Fe$_{2}$Pr (#227) was studied in ML-r2SCAN, quasi-harmonic to first order, where its mean linear thermal expansion coefficient at 300 K from r2SCAN equals 16.3 10⁻⁶/K.
the 1L-MoSSe (Se side down)/TiTe$_{2}$ interface was studied in ML-r2SCAN+rVV10, where its unrelaxed interfacial cleavage energy equals 0.28 J m⁻².
Within ML-r2SCAN with HSE06's shift, amorphous Ta71Zr22La7 oxide (remark: a learned potential made the glass; this method failed a lab check) is found to have a predicted optical gap E$_{opt}$ from Tauc extrapolation of 4.75 eV.
Within ML-r2SCAN with HSE06 band edges, antisite Te on the Fe sublattice (Te$_\text{Fe}$) in FePTe (#14) (in the growth that favours it most) (remark: further charges may be stable) is found to have an E$_{form}$ (E$_{F}$ at midgap) of 2.86 eV.
amorphous HfYLaO$_{x}$N$_{y}$ (Hf:Y:La = 68:21:11, O:N = 72:28) was studied in ML-r2SCAN+rVV10 (remark: a learned potential made the glass), where its formation energy per atom (E$_{form}$) equals -3.17 eV per atom.
Sr2HgWS6 (P21/c) was studied in ML-r2SCAN, where its bulk modulus K equals 42.5 GPa.
amorphous Hf$_{32}$P$_{25}$Se$_{43}$ was studied in ML-r2SCAN+rVV10 (remark: a learned potential made the glass), where its E-modulus equals 56 GPa.
Mg$_{8}$S$_{24}$SrZn$_{15}$ (#1) was studied in ML-r2SCAN, where its bulk modulus K equals 67 GPa.
Within ML-HSE06 + spin-orbit coupling, the InGaAs (25% In)/InGaP (37.5% In) interface (substrate: GaAs(001)) (remark: this method failed a lab check) is found to have a barrier height for electrons going from In$_{0.25}$Ga$_{0.75}$As to In$_{0.375}$Ga$_{0.625}$P of 0.47 eV.
Within ML-r2SCAN+rVV10 with HSE06 band edges, the 1L-ZrS$_{3}$/RhTe$_{2}$ interface (remark: this method failed a lab check) is found to have a Schottky barrier to the conduction band of 0.48 eV.
Within an ML model of a dielectric-dependent hybrid + spin-orbit coupling, the Ba$_{0.5}$Pb$_{0.5}$ZrO$_{3}$/La$_{0.5}$Bi$_{0.5}$In$_{0.5}$Y$_{0.5}$O$_{3}$ interface (substrate: Ba$_{0.5}$Pb$_{0.5}$ZrO$_{3}$(001)) (remark: this method failed a lab check) is found to have a barrier height for electrons going from Ba$_{0.5}$Pb$_{0.5}$ZrO$_{3}$ to La$_{0.5}$Bi$_{0.5}$In$_{0.5}$Y$_{0.5}$O$_{3}$ of -0.10 eV.
Within ML-r2SCAN, MgO$_{2}$Ru (#194) is found to have an effective mass of electrons of 0.96 mₑ.